Estimated by a model fitted to DFT

zinc-blende ZnS, Ga-on-Zn substitution as a nearest neighbour of a single Fe interstitial by ML-HSE06 -> binding energy (positive if they attract) (Ga_Zn(+1) + Fe_i(+1) → Ga_Zn–Fe_i(+2)) -0.41 eV
polar orthorhombic HfO2 (space group Pca21), Cd_Hf-S_O complex by ML-HSE06 (remark: shallow levels aren't counted) -> +4/+2 thermodynamic level (from VBM) 1.51 eV